Properties predicted by machine learning for real and hypothetical materials (not first-principles results).

Calculations on BiAl0.75Y0.25O3/La0.5Y0.5ScO3 on SrTiO3(001) with an ML model of a dielectric-dependent hybrid+SOC (remark: this method failed a lab check) yield an Ec(La0.5Y0.5ScO3) - Ec(BiAl0.75Y0.25O3) of 2.51 eV. With ML-r²SCAN, we obtain for the (010) surface of La8ScCo4Ni2Sn2 (space group Amm2) an E_surf of 0.76 J/m2. Calculations on non-crystalline TaYSiOx (Ta:Y:Si = 62:22:16) with ML-r²SCAN (remark: a learned potential made the glass) yield an energy of formation per atom of -3.10 eV/atom. Calculations on Ba3Y2Te2WO13 (space group P21/c) with ML-r²SCAN yield an effective mass of a hole (m*h) of 2.69 mₑ. Calculations on Ca2TmGaSe5 (space group Pc) (T = 300 K) with ML-r²SCAN+rVV10 yield a phonon thermal conductivity of the isotopically pure crystal of 1.06 W/m·K. Calculations on the interface between Tl(0001) and scheelite-structured LiYF4(101) with ML-r²SCAN+rVV10 with HSE06 band edges yield a Schottky barrier height for electrons of 3.47 eV. Calculations on amorphous Si0.08As0.27Te0.07Se0.58 with an ML model of a learned potential yield a density of 4.07 g cm⁻³. With ML-r²SCAN, we obtain for a (210) slab of CaAcGaTiO6 (space group P4/nmm) an E_surf of 1.37 J/m2. With ML-r²SCAN, we obtain for Pd3Mn deposited on amorphous HfO2 (remark: a learned potential made the glass; this method failed a lab check) an effective work function of 4.68 eV. With ML-RPBE, we obtain for a (11-22) slab of In16Cu7NiAu8 (space group P31m) a N adsorption energy (RPBE) of 1.15 eV. Calculations on monolayer GaS on Cu(110) with ML-r²SCAN+rVV10 with HSE06 band edges (remark: this method failed a lab check) yield a Schottky barrier height for electrons of 0.51 eV. With ML-r²SCAN+rVV10 with HSE06 band edges, we obtain for Ir(111) on Y2O3(110) (bixbyite structure) a Schottky barrier height for electrons of 2.86 eV. Calculations on 4H-SiC with an amorphous Ta0.6Mg0.4O1.9 overlayer with ML-r²SCAN with hybrid band edges (remark: a learned potential made the glass; this method failed a lab check) yield a ΔEc (Ta0.6Mg0.4O1.9 relative to 4H-SiC) of 0.52 eV. Calculations on amorphous SiMgOxNy (Si:Mg = 65:35, O:N = 90:10) with ML-r²SCAN (remark: a learned potential made the glass) yield a static relative permittivity of 6.52. Calculations on Ag3GeF8 (space group C2/m) with ML-r²SCAN yield a K0 of 38.8 GPa. With ML-r²SCAN, we obtain for PbNi4P3 (space group P4/mmm) an elastic shear modulus of 38.1 GPa. With ML-r²SCAN with HSE06 band edges, we obtain for H_i in BaP2O6 (space group Cc) (in the growth limit that most favours this defect) (remark: further charges may be stable) an E_form (EF at midgap) of 1.39 eV. With ML-HSE, we obtain for Zr2Zn2Al (space group Cmmm) an estimated band gap of 0.00 eV. Calculations on SrPa2O6 (space group P-31m) with ML-r²SCAN+rVV10 yield an enthalpy of formation of -3.71 eV/atom. Calculations on the La2Sn5/AlN(10-10) contact with ML-r²SCAN yield an interfacial energy of 1.42 J/m2. Calculations on CaSc2Ga9 (space group I4_1/amd) with ML-r²SCAN yield a plasma energy of 4.01 eV. With ML-r²SCAN, we obtain for the (20-1) surface of AgRu(MoO4)2 (space group C2/m) an ionization energy of 5.90 eV. With ML-r²SCAN, we obtain for Hf2TaSe6 (space group C2/m) a K0 of 27.5 GPa. With ML-r²SCAN, we obtain for a dilute Ag solute in Cu (space group Fm-3m) an impurity solution energy relative to its pure element of 0.61 eV.